Learned estimates of DFT results for possibly hypothetical materials

Q: What does ML-r2SCAN with HSE06 band edges give for a native oxygen interstitial in lithium dimolybdate (Li2Mo2O7) (P-1) (remark: further charges may be stable)?
A: The (0/+) charge transition level above the VBM is 1.83 eV.

Task: estimate the ML-r2SCAN with HSE06 band edges result for iodine at the oxygen position in thallium tungstate (Tl2WO4) (I4/mmm) (remark: further charges may be stable).
Answer: (0/+) charge transition level above the VBM 1.80 eV

Q: What does ML-r2SCAN with HSE06 band edges give for tellurium at the sulfur position in scandium(III) sulfide (Sc2S3) (P-1) (remark: further charges may be stable)?
A: The (0/+) charge transition level above the VBM is 0.24 eV.

Q: What does ML-HSE give for a native magnesium interstitial in magnesium nitride (Mg3N2) (Pbcn) (remark: further charges may be stable)?
A: The (0/+) charge transition level above the VBM is 2.71 eV.

Q: What does ML-r2SCAN with HSE06 band edges give for O on N's site in Be4ZrN4 (Pnma) (remark: further charges may be stable)?
A: The (0/+) charge transition level above the VBM is 2.89 eV.

Task: estimate the ML-DD-RSH-CAM result for P on Si's site in Al4SiO8 (C2/m) (remark: further charges may be stable).
Answer: (0/+) charge transition level above the VBM 6.49 eV

Task: estimate the ML-r2SCAN with HSE06 band edges result for bromine at the tellurium position in Cs2MnTe2 (Cmc2_1) (remark: further charges may be stable).
Answer: (0/+) charge transition level above the VBM 2.14 eV

Task: estimate the ML-r2SCAN with HSE06 band edges result for a scandium-on-phosphorus antisite defect in zinc-blende scandium phosphide (remark: further charges may be stable).
Answer: (0/+) charge transition level above the VBM 1.57 eV